B1 Y1 Zr4 (P6/mmm, hexagonal) | ML-DFT (r2SCAN) | plasma frequency: 2.89 eV
Cu1 Fe7 Pd1 (R$\bar{3}$m, rhombohedral) | ML-DFT (r2SCAN) | plasma frequency: 5.92 eV
U4CoGa12 (Pm) | ML-DFT (r2SCAN) | plasma frequency: 1.77 eV
Cu1 Hf3 Sc2 (P$\bar{6}$m2, hexagonal) | ML-DFT (r2SCAN) | plasma frequency: 2.76 eV
La2Ga5Zn12 (R-3m) | ML-DFT (r2SCAN) | plasma frequency: 4.31 eV
Ca2AsGeBi4 (P2/m) | ML-r2SCAN+rVV10 | plasma frequency: 5.62 eV
Fe1 Ge1 Sr3 (Pmn2$_{1}$, orthorhombic) | ML-r2SCAN+rVV10 | plasma frequency: 1.19 eV
Ca3CuRh3 (C2/m) | ML-DFT (r2SCAN) | plasma frequency: 2.79 eV